Machine-learning estimates for possibly hypothetical materials (not calculations)

Cu1 Mg6 Rh2(01-12) slab in P-3m1, trigonal by ML-RPBE -> DFT-RPBE adsorption energy E_ads of H -0.38 eV
PuNi2Ge2 in I4/mmm, (109) surface by ML-RPBE -> E_ads of CO (RPBE) -1.17 eV
La1 Pd9 Rh3 Y3(110) slab in C2/m, monoclinic by ML-r²SCAN -> r2SCAN-calculated adsorption energy E_ads for CO -2.37 eV
Co1 Ir1 Mn1 V1(122) slab in Pmmm, orthorhombic by an ML model of the study of adsorption in HSE06 (starting from r2SCAN's structures) -> HSE06 adsorption energy of O -1.53 eV
Si1 V1(001) slab in P4/nmm, tetragonal by ML-r²SCAN -> energy of fluorine adsorption with the regularized-restored SCAN (r²SCAN) functional -0.75 eV
Ni2Cu2Zn3Ge in Pn-3m, (110) surface by an ML model of the study of adsorption in HSE06+D4 (starting from r2SCAN's structures) -> HSE06+D4 adsorption energy of hydrogen -0.48 eV
Au2 Mo3 Si6(101) slab in Immm, orthorhombic by ML-RPBE -> E_ads of OH (RPBE) -0.47 eV
Co1 Mo5 Nb6(013) slab in Immm, orthorhombic by ML-RPBE -> DFT-RPBE adsorption energy E_ads of O -2.03 eV